# A fitted model's guesses for possibly hypothetical materials

Crystal; Theory; Predicted second layer's gap [eV]
InGaSb (12.5% In)/AlAsSb (62.5% Sb) interface on a (110) InP substrate; ML-HSE06+SOC; 1.3
InAsP (56.25% P)/GaAs interface on a (110) Ge substrate; ML-HSE06+SOC; 1.3
InAs0.75Sb0.25/ZnTe on GaSb(001); ML-HSE06+SOC; 1.9
In0.3125Ga0.6875As0.75Sb0.25/InP interface on a (001) In0.375Al0.625As substrate; ML-HSE06+SOC; 1.4
ZnS/ZnMgTe (93.75% Zn) interface on a (001) ZnTe substrate; ML-HSE06+SOC; 2.0
GaAs/Al0.75Ga0.25As0.375P0.625 interface on a (001) In0.0625Ga0.9375P substrate; ML-HSE06+SOC; 2.0
InAsP (56.25% P)/Zn0.25Cd0.375Mg0.375S interface on a (110) Ge substrate; ML-HSE06+SOC; 3.1
InAsP (25% P)/In0.8125Al0.1875As0.125P0.5625Sb0.3125 interface on a (001) In0.75Al0.25As substrate; ML-HSE06+SOC; 0.9
In0.0625Ga0.9375P/In0.125Al0.375Ga0.5As0.8125P0.1875 on GaAs(001); ML-HSE06+SOC; 1.9
In0.0625Al0.9375As/Si0.0625Ge0.84375Sn0.09375 on GaAs0.3125P0.6875(001); ML-HSE06+SOC; 0.42
In0.1875Al0.8125As0.25Sb0.75/In0.3125Al0.6875As on In0.125Al0.875Sb(001); ML-HSE06+SOC; 0.8
MgSTe (18.75% Te)/CdS interface on a (001) InP substrate; ML-HSE06+SOC; 2.1
Al0.6875Ga0.3125As0.375Sb0.625/In0.1875Al0.6875Ga0.125As0.125Sb0.875 on InP(001); ML-HSE06+SOC; 1.0
In0.5625Al0.4375As0.6875P0.3125/AlPSb (56.25% Sb) interface on a (110) InP substrate; ML-HSE06+SOC; 1.4
Al0.1875Ga0.8125As0.3125Sb0.6875/InAsP (87.5% P) interface on a (001) InP substrate; ML-HSE06+SOC; 1.2
MgS/In0.0625Al0.3125Ga0.625As on GaAs(001); ML-HSE06+SOC; 1.7
In0.3125Ga0.6875As0.125Sb0.875/In0.5625Ga0.4375As0.875Sb0.125 interface on a (001) In0.55Ga0.45As substrate; ML-HSE06+SOC; 0.41
Si0.4375Ge0.53125Sn0.03125/SiGe (96.875% Ge) interface on a (110) Si substrate; ML-HSE06+SOC; 0.37
AlAsSb (50% Sb)/AlSb interface on a (001) AlAs0.3125Sb0.6875 substrate; ML-HSE06+SOC; 1.3
InP0.0625Sb0.9375/In0.5Ga0.5Sb on Zn0.03Cd0.97S(001); ML-HSE06+SOC; 0.30
SiGe (90.625% Ge)/In0.4375Al0.5625As0.1875P0.8125 interface on a (001) Si substrate; ML-HSE06+SOC; 1.6
In0.1875Ga0.8125P0.8125Sb0.1875/In0.125Al0.375Ga0.5As on GaAs(001); ML-HSE06+SOC; 1.7
In0.0625Al0.5625Ga0.375As0.9375P0.0625/Cd0.5625Mg0.4375S0.3125Se0.6875 on GaSb(001); ML-HSE06+SOC; 2.1
GaSb/InAsP (75% P) interface on a (001) In0.625Al0.375As substrate; ML-HSE06+SOC; 1.1
GaAs/In0.0625Al0.25Ga0.6875As0.5P0.5 interface on a (001) In0.125Al0.875As substrate; ML-HSE06+SOC; 1.7
GaP/Al0.6875Ga0.3125As0.5625P0.4375 on GaAs(001); ML-HSE06+SOC; 1.9
GaAs/SiGe (3.125% Ge) interface on a (001) AlAs0.4375P0.5625 substrate; ML-HSE06+SOC; 1.0
Al0.4375Ga0.5625As/GaAs0.5P0.5 on Al0.3125Ga0.6875P(001); ML-HSE06+SOC; 1.9
GaAsP (81.25% P)/AlGaAs (43.75% Al) interface on a (001) GaAs substrate; ML-HSE06+SOC; 1.9
In0.3125Al0.4375Ga0.25N/AlGaN (56.25% Al) interface on a (0001) ZnO substrate; ML-HSE06+SOC; 3.9
AlAsP (18.75% P)/GaAsSb (6.25% Sb) interface on a (001) AlAs substrate; ML-HSE06+SOC; 1.1
In0.375Al0.1875Ga0.4375As0.5625Sb0.4375/Hg0.5Zn0.5S0.3125Se0.6875 interface on a (001) InAs substrate; ML-HSE06+SOC; 0.63